Rough figures, taken from calculations and perturbed at random

Compound	Symmetry	System	Theory	Result
rutile SnO2	-	interstitially diffusing Mn in charge state +3, unpaired electrons: 4	approximate r2SCAN	migration barrier (along [0 0 1]) 0.54 eV
CaF2	Fm-3m	substitutional Cl on the F sublattice diffusing with a F vacancy, q = +1, fluorite-type	approximate r2SCAN	rate-limiting migration barrier (in all three dimensions) 0.21 eV
bulk hexagonal BN	-	Ag in interstitial configuration, q = +1	approximate HSE06	kinetic barrier to long-range diffusion (within the (0 0 1) plane) 0.51 eV
Cu2O	-	Pd interstitial [0], cuprite	approximate r2SCAN	long-range migration barrier (in all three dimensions) 0.37 eV